Surrogate-model predictions

wurtzite GaN (P63mc), Te on N's site next to interstitial Ga; ML-DFT-HSE06 (remark: shallow levels aren't counted); (+1/0) charge transition level below the CBM 0.02 eV
α-quartz silicon(IV) oxide, substitutional arsenic impurity at the oxygen site next to a substitutional magnesium impurity at the silicon site (As(O)–Mg(Si)); ML-estimated DFT-HSE06 (remark: shallow levels aren't counted); (-2/-3) charge transition level below the CBM 1.66 eV
HfZrO4 (Pc), P on Hf's site next to Sc on Hf's site, an ordered alloy; estimated DFT-HSE06 (remark: shallow levels aren't counted); (-2/-4) charge transition level below the CBM 0.49 eV
theta-aluminum(III) oxide, chromium in an interstitial position next to hydrogen in an interstitial position (Cr(i)–H(i)); surrogate DFT-HSE06 (remark: shallow levels aren't counted); (0/-1) charge transition level below the CBM 0.86 eV
bixbyite diindium trioxide, substitutional molybdenum impurity at the indium site next to a substitutional rhenium impurity at the indium site (Mo(In)–Re(In)); ML-estimated DFT-HSE06 (remark: shallow levels aren't counted); (+5/+4) charge transition level below the CBM 1.32 eV
4H-carborundum (P63mc), substitutional chlorine impurity at the carbon site next to a substitutional indium impurity at the carbon site (Cl(C)–In(C)); ML-predicted DFT-HSE06 (remark: shallow levels aren't counted); (-1/-2) charge transition level below the CBM 0.02 eV
cubic scandium sesquioxide, scandium-on-oxygen antisite next to a scandium vacancy (Sc(O)–V(Sc)); surrogate DFT-HSE06 (remark: shallow levels aren't counted); (-3/-4) charge transition level below the CBM 0.2 eV
2H-tungsten(IV) sulfide (P63/mmc), substitutional copper impurity at the tungsten site next to a substitutional lithium impurity at the tungsten site (Cu(W)–Li(W)); estimated DFT-HSE06 (remark: shallow levels aren't counted); (-2/-3) charge transition level below the CBM 0.27 eV
zinc blende GeSi (F-43m), substitutional gold impurity at the germanium site next to a substitutional gallium impurity at the silicon site (Au(Ge)–Ga(Si)), ordered alloy phase; ML-estimated DFT-HSE06 (remark: shallow levels aren't counted); (-1/-2) charge transition level below the CBM 0.31 eV
red copper oxide (Pn-3m), substitutional silver impurity at the copper site next to a substitutional magnesium impurity at the copper site (Ag(Cu)–Mg(Cu)); ML-estimated DFT-HSE06 (remark: shallow levels aren't counted); (+1/0) charge transition level below the CBM 0.41 eV
hexagonal lanthanum sesquioxide (P-3m1), substitutional tin impurity at the lanthanum site next to iron in an interstitial position (Sn(La)–Fe(i)); ML-DFT-HSE06 (remark: shallow levels aren't counted); (+3/+2) charge transition level below the CBM 2.84 eV
indium gallium zinc oxide (P2/m), substitutional tellurium impurity at the oxygen site next to a substitutional titanium impurity at the gallium site (Te(O)–Ti(Ga)), ordered alloy phase; estimated DFT-HSE06 (remark: shallow levels aren't counted); (+5/+3) charge transition level below the CBM 2.82 eV
beta-trisilicon tetranitride, substitutional lithium impurity at the silicon site next to a substitutional niobium impurity at the silicon site (Li(Si)–Nb(Si)); surrogate DFT-HSE06 (remark: shallow levels aren't counted); (-2/-3) charge transition level below the CBM 0.85 eV
monoclinic ZrO2 (P21/c), Sc on Zr's site next to Si on O's site; surrogate DFT-HSE06 (remark: shallow levels aren't counted); (-1/-2) charge transition level below the CBM 1.63 eV
diamond cubic elemental silicon, cobalt in an interstitial position next to nitrogen in an interstitial position (Co(i)–N(i)); ML-DFT-HSE06 (remark: shallow levels aren't counted); (+1/0) charge transition level below the CBM 0.95 eV
wurtzite zinc monoxide (P63mc), substitutional chlorine impurity at the oxygen site next to a substitutional silicon impurity at the oxygen site (Cl(O)–Si(O)); ML-DFT-HSE06 (remark: shallow levels aren't counted); (+3/+1) charge transition level below the CBM 1.98 eV